Surrogate-model predictions

zinc-blende GaP, -3 state of N_P with a neighbouring V_P / ML-r2SCAN / kinetic barrier to long-range diffusion: 2.8 eV
InGaZnO4 (P2/m), complex of B in place of one Ga atom and Ta on the Zn site, an ordered alloy / estimated HSE06 / binding energy of the +3 complex: 0.4 eV
rock-salt MgO, complex of a Be atom occupying a Mg site and interstitial Li / ML-predicted HSE06 / fixed-charge binding energy for Be_Mg(-1) + Li_i(+1) + e⁻ → Be_Mg–Li_i(-1): 1.33 eV
beta-Ga2O3 (C2/m), Se_O-V_O pair / surrogate HSE06 / binding energy of the neutral pair: 0.35 eV
monoclinic ZrO2, Sb-on-Zr substitution adjacent to the O vacancy / surrogate HSE06 (remark: shallow levels aren't counted) / transition level for +1/0 relative to the VBM: 3.89 eV
w-AlN, Ag on Al's site next to Ti on Al's site / surrogate HSE06 / binding energy for Ag_Al(0) + Ti_Al(+1) → Ag_Al–Ti_Al(+1): 0.3 eV
zincite (ZnO), Ga at a site normally held by O with a single Cu interstitial as its nearest neighbour / ML-estimated HSE06 / complex binding energy, Ga_O(+3) + Cu_i(+1) → Ga_O–Cu_i(+4): -0.91 eV
rock-salt TiN, vacancy-mediated Ag_N (V_N partner) / surrogate r2SCAN / diffusion barrier: 3.46 eV
2H-WSe2, first-neighbour pair formed by a single Fe interstitial and a single W vacancy / ML-estimated HSE06 (remark: shallow levels aren't counted) / ε(0/-1) referenced to the valence band edge: 0.6 eV
4H-SiC, P_Si-Pt_Si pair / surrogate HSE06 (remark: shallow levels aren't counted) / 0/-1 level relative to the VBM: 2.13 eV
hafnon, HfSiO4, Mg on Si's site next to Si on Hf's site / surrogate HSE06 (remark: shallow levels aren't counted) / -3/-4 ionization level above the VBM: 6.34 eV
zinc-blende CdTe, one I atom in place of a host Te atom in the first coordination shell of Mo at a site normally held by Cd / ML-HSE06 / fixed-charge binding energy (q = +1): 0.26 eV
wurtzite GaN (P63mc), extra, interstitial N atom beside a Ca atom occupying a Ga site / estimated HSE06 (remark: shallow levels aren't counted) / position of the +2/+1 level above the VBM: 0.87 eV
tetragonal SrTiO3, first-neighbour pair formed by N occupying one O site and one Ta atom in place of a host Ti atom / surrogate HSE06 (remark: shallow levels aren't counted) / thermodynamic charge transition level (+6/+5) from the valence band: 1.09 eV
bulk 2H-MoS2, Cr at an interstitial site and a single B atom replacing Mo on neighbouring sites / ML-HSE06 (remark: shallow levels aren't counted) / E(0/-1) − E_VBM: 0.58 eV
In2O3, Nb substituting In and migrating via a In vacancy, q = -2, bixbyite / ML-predicted HSE06 / migration enthalpy: 2.86 eV